| Compound | Space group | Functional | Wavenumber of the highest-lying longitudinal polar phonon [1/cm] |
|---|---|---|---|
| Ba4Th3O10 | Pbca | ML-r²SCAN | 604 |
| BaAg₂O₄ (barium silver oxide) | I4₁/a, #88 | ML-r²SCAN | 612 |
| BaYAgO₃ (barium yttrium silver oxide) | Cmcm, #63 | ML-r²SCAN | 607 |
| NH₄LiBeF₄ | Pna2₁, #33 | ML-r²SCAN | 3575 |
| CoZn₂Sb₂O₈ | P4̄m2, #115 | ML-r2SCAN+U and HSE06 | 747 |
| Zn₂Mn₃VO₈ (zinc manganese vanadium oxide) | C2/m, #12 | ML-r2SCAN+U and HSE06 | 710 |
| Cd(HSO4)2 | P21/c | ML-r²SCAN | 3322 |
| Rb₃GdP₂O₈ | P2₁/m, #11 | ML-r2SCAN and HSE06 | 1149 |
| Ag₃SbSe₂S₂ | C2, #5 | ML-r2SCAN and r2SCAN+rVV10 | 359 |
| Sn₂AlScSr₂Se₇ | Cmc2₁, #36 | ML-r2SCAN and r2SCAN+rVV10 | 401 |
| AgAcSrSe₂S | Cmcm, #63 | ML-r2SCAN+rVV10 and r2SCAN | 256 |
| ZnCoGaO₄ (zinc cobalt gallium oxide) | R3, #146 | ML-r2SCAN+U and HSE06 | 720 |
| AlCrS₂ (aluminum chromium sulfide) | P321, #150 | ML-r2SCAN+rVV10 and r2SCAN | 447 |
| Y₃La₆Te₃Se₃O₈ | P1̄, #2 | ML-r2SCAN+rVV10 and r2SCAN | 603 |
| Zr₂As₂O₉ | Cmcm, #63 | ML-r²SCAN | 1027 |
| Rb₂Pd₃Se₄ (rubidium palladium selenide) | Fddd, #70 | ML-r2SCAN+rVV10 and r2SCAN | 248 |
| HgBeSe₂ (mercury beryllium selenide) | P2/c, #13 | ML-r2SCAN and r2SCAN+rVV10 | 543 |
| CoSi₂O₁₀P₂ | P2₁/c, #14 | ML-r2SCAN+U and HSE06 | 1342 |
| Ga₈Li₇Na₁₆RbAs₁₆ | Cmce, #64 | ML-r²SCAN | 379 |
| Ni₂SnF₈ (nickel tin fluoride) | I222, #23 | ML-r2SCAN and HSE06 | 640 |
| ordered Cd₀.₂₅Zn₀.₇₅Te | P4̄3m, #215 | ML-r2SCAN and r2SCAN+rVV10 | 198 |
| BaCuAcO₃ (barium copper actinium oxide) | Cmcm, #63 | ML-r²SCAN | 654 |
| Sr₃PtPdO₆ (strontium platinum palladium oxide) | R3̄c, #167 | ML-r²SCAN | 624 |
| Na2PtS2 | Immm | ML-r2SCAN and r2SCAN+rVV10 | 350 |